Estimates, from a fitted model

ML-estimated energy gap [electron volts]:
CsN3Sn2 1.67
BaCeCuO3 2.45
La0.6N0.4H2 2.89
Ge2S4Si (P2_1/c, No. 14) 2.57
FeS6Ta2 (C2/m, No. 12) 0.97
Rb0.4K1.6TeBr6 2.09
Ce0.75Er0.25ClO 2.96
Hf0.9Pb0.1O2 4.46
Ag5H2KO6Rb4 2.48
CuLi2TaTe4 1.59
LiSr0.4Ca0.6N 2.11
O9Sb3Sm 3.59
In3P5Sn3 0.83
ZnS0.04Se0.96 2.66
Ga7Li4O14Rb3 5.08
FeNdO9Se3 2.66